All results below come from a machine-learned surrogate that estimates what the named method would give; none is a calculation or measurement. Some random noise has been added.

If estimated r2SCAN is used for the Pb(111)/Nb-ended NbB2(0001) (aluminium diboride structure) boundary decorated with S at 0.86 monolayer coverage (remark: not checked against measurements), the resulting film-substrate work of separation (including relaxation, with the impurity remaining on the surface where it is more stable) is 0.29 J/m2.
We consider the Pd(111)-on-HfO2(111) (baddeleyite structure) interface carrying S impurities at 3.1e14 cm⁻² (remark: not checked against measurements), for which the estimated r2SCAN work of separation (relaxed, with the impurity staying on whichever surface gives the lower energy) is 0.20 J/m2.
We consider an interface holding 1.2e15 Cr atoms per square centimetre between In(101) and MoSi-ended Mo3Si(001) (A15 structure) (remark: not checked against measurements), for which the estimated r2SCAN relaxed work of separation (impurity left on the energetically preferred surface) is about 3.0 J/m².
In the estimated r2SCAN description of a layer of Fe(110) on a substrate of SrF2(111) (fluorite structure) with 3.5 C atoms per square nanometre sandwiched between them (remark: not checked against measurements), the relaxed adhesion energy (work per area to split the interface, minimized over which surface keeps the impurity) is 0.5 J/m².
In this work, the work of separation for Ag(111) bonded to TiSi2(001) (C49 structure) with B at an areal density of 6.3 nm^-2 in between (remark: not checked against measurements) at the estimated r2SCAN level is 1.3 J/m2.
For the relaxed adhesion energy (work per area to split the interface, minimized over which surface keeps the impurity) for an interface holding a sheet density of 1.1e15 H atoms per cm² between Au(111) and Si-ended X1 oxyorthosilicate-type La2SiO5(010) (remark: this method failed a lab check: a work of adhesion's change between two substrates), the estimated r2SCAN+rVV10 value is about 0.3 J/m2.
The estimated r2SCAN relaxed film-substrate work of separation for a layer of Al(111) on a substrate of SrF2(110) (fluorite structure) with a sheet density of 9.9e14 B atoms per cm² sandwiched between them (remark: not checked against measurements) is 0.4 J/m2.
Within estimated r2SCAN+rVV10, the film-substrate work of separation (including relaxation, with the impurity remaining on the surface where it is more stable) for Mo(110) in contact with V-ended V3Si(001) (A15 structure) across an interface containing an amount of F equivalent to 1.00 ML (remark: this method has passed no lab check, and failed one on pairs that react) comes to 1.33 J/m2.
The relaxed work of separation for CrB-type VB(101) covered first with Cr at a coverage of 0.15 ML and then with Mo(110) (remark: this method has passed no lab check, and failed one on pairs that react), according to estimated r2SCAN+rVV10, is 4.91 J/m².
Estimated relaxed interfacial work of separation for Ni(111) in contact with SrMoO4(001) (scheelite structure) across an interface containing 9.5e14 atoms/cm² of H (remark: this method failed a lab check: a work of adhesion's change between two substrates) (estimated r2SCAN+rVV10): 0.3 J/m².
The estimated r2SCAN work of separation (relaxed separated slabs minus the joined interface, per unit area, with the impurity on its preferred side) for MoSi2(001) (molybdenum disilicide structure) coated with Co(0001), with 0.17 ML of N at the boundary (remark: not checked against measurements) is 3.4 J/m².
Within estimated r2SCAN+rVV10, the separation energy per unit area (after relaxation, impurity kept on the side that minimizes the energy) for the Al3Sc(111)/rutile-type IrO2(100) interface with 10.6 F atoms per square nanometre (remark: this method has passed no lab check, and failed one on pairs that react) comes to about 5.26 J/m².
We consider ζ-Fe2N-type V2C(111) covered first with Cl at 4.5 atoms per nm² and then with Nb(110) (remark: this method has passed no lab check, and failed one on pairs that react), for which the estimated r2SCAN+rVV10 relaxed separation work (lower of the values for leaving the impurity on the film or on the substrate) is 1.71 J/m².
If you need the interfacial work of separation (both surfaces relaxed, impurity retained by the one that binds it more strongly) for Sb(0001)/FeSi-type CoSi(001) with Mn at 4.7 atoms per nm² between film and substrate (remark: not checked against measurements), estimated r2SCAN gives about 1.7 J/m².
Turning to the CuAu(101)-on-C54-type TiSi2(111) interface carrying O at an areal density of 1.5 nm^-2 (remark: this method has passed no lab check, and failed one on pairs that react), the estimated r2SCAN+rVV10 work of adhesion (energy per area to part the interface into relaxed surfaces, leaving the impurity where the energy is lower) amounts to 2.3 J/m2.
The relaxed interfacial work of separation obtained with estimated r2SCAN+rVV10 for NiAl(110) on β-YF3-type YF3(010) with 2.4 F atoms per square nanometre trapped beneath the film (remark: this method failed a lab check: a work of adhesion's change between two substrates) is 0.8 J/m2.
For B-ended aluminium diboride-type VB2(0001) coated with In(101), with H at a dose of 4.3e14 cm^-2 at the boundary (remark: not checked against measurements), the estimated r2SCAN work of separation after relaxation is 0.75 J/m2.
For reference, the estimated r2SCAN+rVV10 interfacial work of separation for HfO2(111) (baddeleyite structure) covered first with a sheet density of 1.4e15 O atoms per cm² and then with Cu(111) (remark: this method failed a lab check: a work of adhesion's change between two substrates) is about 0.5 J/m².
